Estimated by a model fitted to DFT

We ran ML-estimated r²SCAN+rVV10 on P6/mmm NdGa2(0001) on Pmmn Cu3Sn(021) and found that its work of separation is 2.4 J/m². We ran ML-estimated r²SCAN+rVV10 on a LiPd(0001)/TaS2(0001) stack and found that its work of separation is 2.8 J/m². We ran ML-estimated r²SCAN+rVV10 on I4/mcm Mo5Ge3(110) on Im-3m Ta(110) and found that its work of separation is 4.4 J/m². We ran ML-estimated r²SCAN+rVV10 on a Ca2V2O7(101)/AlF3(01-12) stack and found that its work of separation is 0.9 J/m².